Surrogate-model predictions

Fddd titanium disilicide (111)/P4/mmm iron palladium (001) by estimated r2SCAN+rVV10 => work of interfacial separation 4.35 J m-2
P6₃/mmc carbon (0001)/P6₃/mmc ruthenium (0001) by estimated r2SCAN+rVV10 => work of interfacial separation 0.57 J m-2
P41212 TeO2(101) on I-42d SiO2(101) by estimated r2SCAN+rVV10 => work of interfacial separation 2.24 J m-2
P4/mbm Mo₃B₂ (100)/Pnma lanthanum indate (001) by estimated r2SCAN+rVV10 (remark: this method failed a lab check: work of separation) => work of interfacial separation 2.91 J m-2
P6₄22 tantalum disilicide (0001)/C2/m scandium disilicate (010) by estimated r2SCAN+rVV10 (remark: this method failed a lab check: work of separation) => work of interfacial separation 1.7 J m-2
P6₄22 tantalum disilicide (10-10)/C2/m niobium diarsenide (001) by estimated r2SCAN+rVV10 => work of interfacial separation 3.72 J m-2
P2₁/m Ir₄Si₅ (001)/Pnma germanium selenide (100) by estimated r2SCAN+rVV10 (remark: this method failed a lab check: work of separation) => work of interfacial separation 1.18 J m-2
Fm-3m silver (110)/Pbam Ru₅Si₃ (100) by estimated r2SCAN+rVV10 => work of interfacial separation 2.64 J m-2